Values estimated by a neural network for real and hypothetical materials.

When the (100) face of Sc2NiCu in Amm2 is calculated with ML-r2SCAN meta-GGA, the E_vac − E_F is 3.1 eV.

When In0.1875Al0.125Ga0.6875As/In0.9375Ga0.0625P on GaAs0.375Sb0.625(001) is calculated with ML-HSE06 + SOC (remark: this method failed a lab check), the band offset VBM(first layer) − VBM(second layer) is 0.5 eV.